Approximate values from a learned model (not first-principles results)

ML-r2SCAN meta-GGA predicts that V in Al at 600 K has a free energy of segregation to grain boundaries of -0.22 eV. ML-r2SCAN meta-GGA predicts that manganese in hexagonal close-packed cobalt at 900 K has a free energy of segregation to grain boundaries of -0.22 eV. ML-r2SCAN meta-GGA gives H in the Ta matrix (T = 800 K) a free energy of segregation to grain boundaries of -0.59 eV. ML-r2SCAN meta-GGA predicts that molybdenum in hexagonal close-packed cobalt at 550 K has a free energy of segregation to grain boundaries of -0.25 eV.